compound & symmetry & functional & remark & result \\
\hline
Cr1 Mo2 N1 Pt1 & Cc & ML-DFT (r2SCAN) & - & predicted VBM–CBM gap 0.0 eV \\
SiGe3/Al0.9Ba0.1O1.24N0.14 interface & - & ML-r2SCAN with hybrid band edges & a learned potential made the glass; this method failed a lab check & conduction band offset Ec(Al0.9Ba0.1O1.24N0.14) − Ec(SiGe3) 2.3 eV \\